Machine-learning estimates, not calculations

Task: estimate the estimated r2SCAN+rVV10 result for Fm-3m Pb(100) on P21/m TaS3(10-2).
Answer: work of separation 0.36 J/m²

Q: What does estimated r2SCAN+rVV10 give for Pnma NiGe(101) on Pmn21 Cu2CdSiSe4(010) (remark: this method failed a lab check: work of separation)?
A: The work of separation is 1.2 J/m².

Task: estimate the estimated r2SCAN+rVV10 result for a body-centered tetragonal In(001)/rutile IrO₂(100) junction.
Answer: work of separation 2.32 J/m²

Task: estimate the estimated r2SCAN+rVV10 result for Fd-3m LuRh2(111) on Fd-3m LaRh2(111).
Answer: work of separation 4.17 J/m²

Task: estimate the estimated r2SCAN+rVV10 result for a hcp Lu(101̄1)/trigonal SrMg₂N₂(0001) junction (remark: this method failed a lab check: work of separation).
Answer: work of separation 1.95 J/m²

Task: estimate the estimated r2SCAN+rVV10 result for a cubic CoSi₂(111)/cubic YMg(100) junction.
Answer: work of separation 3.34 J/m²

Q: What does estimated r2SCAN+rVV10 give for a trigonal TiTe₂(0001)/rhombohedral MgTiO₃(0001) junction (remark: this method failed a lab check: work of separation)?
A: The work of separation is 0.37 J/m².

Task: estimate the estimated r2SCAN+rVV10 result for an orthorhombic SrCaGe(001)/cubic CaSe(100) junction.
Answer: work of separation 0.62 J/m²

Task: estimate the estimated r2SCAN+rVV10 result for a cubic YIr₂(111)/rhombohedral Ti₈C₅(0001) junction.
Answer: work of separation 4.1 J/m²

Task: estimate the estimated r2SCAN+rVV10 result for a fcc Cu(100)/trigonal CaCd₂P₂(101̄1) junction (remark: this method failed a lab check: work of separation).
Answer: work of separation 1.51 J/m²

Q: What does estimated r2SCAN+rVV10 give for a tetragonal TaAs(001)/tetragonal CoPt(101) junction?
A: The work of separation is 4.1 J/m².

Task: estimate the estimated r2SCAN+rVV10 result for a chalcopyrite-type CuPN₂(110)/rhombohedral SbI₃(0001) junction.
Answer: work of separation 0.44 J/m²

Q: What does estimated r2SCAN+rVV10 give for P6/mmm ScB2(11-20) on P63/mmc LaSeF(0001) (remark: this method failed a lab check: work of separation)?
A: The work of separation is 1.05 J/m².

Task: estimate the estimated r2SCAN+rVV10 result for Fm-3m Au(111) on P4/mmm Ba2Nb5O9(001).
Answer: work of separation 1.61 J/m²

Task: estimate the estimated r2SCAN+rVV10 result for a cubic InAs(110)/cubic Bi₂Sn₂O₇(110) junction.
Answer: work of separation 0.63 J/m²

Q: What does estimated r2SCAN+rVV10 give for Ca(111) on Al-ended Nb2AlC(0001) (211 MAX structure) (remark: this method has passed no lab check, and failed one on pairs that react)?
A: The work of separation is 1.84 J/m².